Predictions of a model fitted to DFT for known or invented materials (not simulated directly):

Q: What does ML-r2SCAN+rVV10 give for bilayer TaNiTe2 (remark: this method failed a lab check)?
A: The work of separation is 0.372 J/m².

Q: What does ML-r2SCAN+rVV10 give for bilayer TaZnTe4 (remark: this method failed a lab check)?
A: The work of separation is 0.353 J/m².